Estimated by a model fitted to DFT

Crystal  Functional  Remark  Work of separation [J/m²]
CaTiO₃(001) (orthorhombic perovskite type)–K(110) interface  ML-r²SCAN+rVV10  this method failed a lab check: a work of adhesion's change between two substrates  0.7
Pm-3n Nb3Au(100) on Fm-3m Ni(100)  ML-r²SCAN+rVV10  -  4.2
cubic Laves phase YNi₂(100)/cubic ZrC(100)  ML-r²SCAN+rVV10  -  2.6
rhombohedral MoB₂(10-14)/hexagonal NdGa₂(10-11)  ML-r²SCAN+rVV10  -  2.8